monolayer GaS on Ir(100) / ML-r2SCAN+rVV10 / unrelaxed work of adhesion 1.44 J/m²
monolayer WSe2 on Sb(01-12) / ML-r2SCAN+rVV10 / unrelaxed work of adhesion 0.35 J/m²
Ru(0001)/1L-GaTe / ML-r2SCAN+rVV10 / unrelaxed work of adhesion 1.37 J/m²
VN(100)/1L-PtS2 / ML-r2SCAN+rVV10 / unrelaxed work of adhesion 0.95 J/m²